Estimated by a model fitted to DFT

Within surrogate r²SCAN+rVV10, V (110) in contact with Sn-ended SrSnO3 (010) (remark: this method failed a lab check: a work of adhesion's change between two substrates) is found to have a work of separation of 4.65 J/m².
Ce (111) in contact with KBr (110) was studied in surrogate r²SCAN+rVV10 (remark: this method failed a lab check: a work of adhesion's change between two substrates), where its work of separation equals 0.49 J/m².
D03 LaMg3 (100)/orthorhombic Y4C5 (010) was studied in surrogate r²SCAN+rVV10, where its work of separation equals 2 J/m².
MgCu2-type YNi2 (110)/tetragonal Nb3B2 (100) was studied in surrogate r²SCAN+rVV10, where its work of separation equals 4.38 J/m².
Within surrogate r²SCAN+rVV10, Cd(0001) on Si-ended Mo5Si3(110) (W5Si3 structure) (remark: this method has passed no lab check, and failed one on pairs that react) is found to have a work of separation of 1.36 J/m².
hexagonal ScB2 (10-11)/L12 TmIn3 (110) was studied in surrogate r²SCAN+rVV10, where its work of separation equals 2.24 J/m².
Within surrogate r²SCAN+rVV10, cubic ZrRu (100)/tetragonal Zr2Ni (211) is found to have a work of separation of 4.69 J/m².
Within surrogate r²SCAN+rVV10, CoAl (110) in contact with Si-ended CoSi (111) (remark: this method has passed no lab check, and failed one on pairs that react) is found to have a work of separation of 3.74 J/m².
Within surrogate r²SCAN+rVV10, Ir(111) on TaB(101) (CrB structure) (remark: this method has passed no lab check, and failed one on pairs that react) is found to have a work of separation of 5.15 J/m².
Cmcm NiB(110) on Pm-3m ScAl3(100) was studied in surrogate r²SCAN+rVV10, where its work of separation equals 3.8 J/m².
Within surrogate r²SCAN+rVV10, tetragonal Mo5Si3 (101)/hexagonal Mg (0001) is found to have a work of separation of 2.37 J/m².
Within surrogate r²SCAN+rVV10, Ru (0001) in contact with YPO4 (100) (remark: this method failed a lab check: a work of adhesion's change between two substrates) is found to have a work of separation of 0.94 J/m².
cubic ScS (100)/defect chalcopyrite ZnAl2Te4 (100) was studied in surrogate r²SCAN+rVV10 (remark: this method failed a lab check: work of separation), where its work of separation equals 0.35 J/m².
P6/mmm YB2(11-20) on P6/mmm VB2(10-11) was studied in surrogate r²SCAN+rVV10, where its work of separation equals 3.07 J/m².
Within surrogate r²SCAN+rVV10, hexagonal TaSi2 (0001)/tetragonal TiAl (101) is found to have a work of separation of 4.45 J/m².
tetragonal K2PdCl4 (100)/matlockite-type NdOCl (001) was studied in surrogate r²SCAN+rVV10, where its work of separation equals 0.15 J/m².